A fitted model's guesses for materials that may not exist (not first-principles results):

formula & method & remark & conduction-band edge of Al0.5Ga0.5As0.25Sb0.75 above that of AlAs0.8125Sb0.1875 [eV] \\
\hline
AlAs0.8125Sb0.1875/Al0.5Ga0.5As0.25Sb0.75 interface grown on GaSb(110) & ML-HSE06 with spin–orbit coupling & this method failed a lab check & 0.30 \\